Surrogate-model predictions

Q: What does ML-r²SCAN+rVV10 give for CuAu(101) on VC(001) (rock salt structure) (remark: this method has passed no lab check, and failed one on pairs that react)?
A: The interfacial cleavage energy is 1.95 J/m2.

Task: estimate the ML-r²SCAN+rVV10 result for an orthorhombic Sr<sub>2</sub>Sn(100)/trigonal SiO<sub>2</sub>(10-10) stack.
Answer: work of separation (WoS) 2.48 J/m2

Q: What does ML-r²SCAN+rVV10 give for an orthorhombic IrGe(001)/orthorhombic Nb<sub>3</sub>B<sub>4</sub>(001) stack?
A: The work of separation (WoS) is 3.85 J/m2.

Q: What does ML-r²SCAN+rVV10 give for a hexagonal La(0001)/δ-TaNi<sub>3</sub>(100) stack?
A: The work of separation (WoS) is 3.18 J/m2.

Q: What does ML-r²SCAN+rVV10 give for Pnma IrSi(101) on P4/mbm Ta3B2(110)?
A: The work of separation (WoS) is 5.43 J/m2.

Task: estimate the ML-r²SCAN+rVV10 result for P63/m Nb3S4(11-20) on F-43m ZnSe(110) (remark: this method failed a lab check: work of separation).
Answer: work of separation (WoS) 0.32 J/m2

Task: estimate the ML-r²SCAN+rVV10 result for a trigonal Ge<sub>2</sub>As<sub>2</sub>Te<sub>5</sub>(0001)/tetragonal MgH<sub>2</sub>(110) stack.
Answer: work of separation (WoS) 0.21 J/m2

Task: estimate the ML-r²SCAN+rVV10 result for a cubic MgAu(110)/ζ-Fe2N-type W<sub>2</sub>C(010) stack.
Answer: work of separation (WoS) 2.98 J/m2

Task: estimate the ML-r²SCAN+rVV10 result for P63/mmc Hf(0001) on Imm2 Cu2GeTe3(101).
Answer: work of separation (WoS) 2.5 J/m2

Q: What does ML-r²SCAN+rVV10 give for a hexagonal Zr(10-11)/tetragonal TaO<sub>2</sub>(100) stack?
A: The work of separation (WoS) is 2.69 J/m2.

Task: estimate the ML-r²SCAN+rVV10 result for P63/mmc Os(0001) on Pm-3m VIr3(100).
Answer: work of separation (WoS) 6.3 J/m2

Q: What does ML-r²SCAN+rVV10 give for an orthorhombic Pd<sub>7</sub>Se<sub>4</sub>(010)/orthorhombic ZrPtGe(001) stack?
A: The work of separation (WoS) is 2.69 J/m2.

Task: estimate the ML-r²SCAN+rVV10 result for a cubic CoSi(100)/tetragonal MoB(001) stack.
Answer: work of separation (WoS) 4.01 J/m2

Q: What does ML-r²SCAN+rVV10 give for lead metaantimonate (11-20) on barium nickelate (10-10)?
A: The work of separation (WoS) is 0.66 J/m2.

Q: What does ML-r²SCAN+rVV10 give for Pnma NiSi(111) on P6/mmm TiB2(10-11)?
A: The work of separation (WoS) is 3.75 J/m2.

Q: What does ML-r²SCAN+rVV10 give for an orthorhombic Gd<sub>3</sub>NbO<sub>7</sub>(010)/scheelite-type CaWO<sub>4</sub>(001) stack?
A: The work of separation (WoS) is 1.13 J/m2.